Rough figures, taken from calculations and perturbed at random

Calculations on the nearest-neighbour configuration of Na on the Zn sublattice and the N_O substitutional defect in zincite (ZnO) with approximate HSE06 (remark: the host may rearrange around N_O(+3); a level of Na_Zn may be missing) yield a pair binding energy at total charge +2 of 2.3 eV. Calculations on a nearest-neighbor pair of Zn at a Ga site and Li on the Ga site in wurtzite GaN (space group P63mc) with approximate HSE06 yield a binding energy at E_F = mid-gap of -0.8 eV. With approximate HSE06, we obtain for the nearest-neighbour configuration of the Si_Zr substitutional defect and Hf substituting for Zr in m-ZrO2 a binding energy of the pair in charge state +1 of 0.03 eV. Calculations on a nearest-neighbor pair of a Cl_O substitution and Be replacing a Ga atom in monoclinic Ga2O3 with approximate HSE06 yield an energy lowering upon pairing, Be_Ga(0) + Cl_O(+1) → Be_Ga–Cl_O(+1) of 0.6 eV. With approximate HSE06, we obtain for In occupying one Si site with Bi substituting for Si as its nearest neighbour in diamond cubic Si (space group Fd-3m) a reaction energy gain for Bi_Si(+1) + In_Si(-1) → Bi_Si–In_Si(0) of 0.86 eV. With approximate HSE06, we obtain for the first-neighbour pair formed by Mg substituting for C and O substituting for C in diamond a binding energy of the -1 complex of 5.92 eV. Calculations on phosphorus in place of one carbon atom next to interstitial hydrogen in 4H-SiC with approximate HSE06 yield a binding energy of the +2 complex of -0.39 eV. With approximate HSE06, we obtain for Mg occupying one Hf site adjacent to a single Cu interstitial in baddeleyite-type HfO2 a fixed-charge binding energy (q = +1) of 1.74 eV. Calculations on Zn in place of one Ga atom beside Cu on the Ga site in zinc-blende GaAs with approximate HSE06 yield a binding energy (positive if they attract) (Cu_Ga(0) + Zn_Ga(-1) + h⁺ → Cu_Ga–Zn_Ga(0)) of 0.7 eV. With approximate HSE06, we obtain for a Zn vacancy beside Ga on the Zn site in crystalline InGaZnO4, with Ga and Zn ordered in rows a binding energy of the -1 complex of 0.56 eV. With approximate HSE06, we obtain for a complex of gallium substituting for hafnium and a tungsten atom occupying a hafnium site in HfZrO4 (space group Pc) (an ordered alloy) (remark: some electrons of Ga_Hf–W_Hf(-4) may be the host's own; some electrons of W_Hf(-3) may be the host's own; a level of Ga_Hf–W_Hf may be missing) a reaction energy gain for Ga_Hf(-1) + W_Hf(-3) → Ga_Hf–W_Hf(-4) of -0.67 eV. Calculations on a single B atom replacing Si as a nearest neighbour of N on the O sublattice in zircon-type HfSiO4 with approximate HSE06 (remark: B_Si–N_O(+1) has rearranged away from the named sites) yield a fixed-charge binding energy (q = +1) of 2.9 eV. With approximate HSE06, we obtain for F on the O sublattice adjacent to the Li_Mg substitutional defect in rock-salt MgO an equilibrium binding energy at mid-gap of 0.73 eV. With approximate HSE06, we obtain for F on O's site next to F on O's site in sinoite (Si2N2O) a fixed-charge binding energy (q = -2) of -0.75 eV. With approximate HSE06, we obtain for a single Ag atom replacing Zn in the first coordination shell of Na occupying one Zn site in sphalerite (ZnS) a binding energy (positive if they attract) (between neutral defects) of 1.52 eV. Calculations on a nearest-neighbor pair of Ge in place of one Al atom and Ca at an Al site in wurtzite AlN (space group P63mc) with approximate HSE06 yield a binding energy of the pair in charge state +1 of 0.29 eV. Calculations on a complex of germanium on the indium site and molybdenum replacing an indium atom in cubic In2O3 with approximate HSE06 yield a pair binding energy for a Fermi level at the conduction band's bottom of -0.89 eV. Calculations on S at a site normally held by O in the first coordination shell of an extra F atom between lattice sites in α-quartz SiO2 (space group P3221) with approximate HSE06 (remark: F_i can rearrange into a lower defect) yield a binding energy for E_F pinned at mid-gap of 0.56 eV.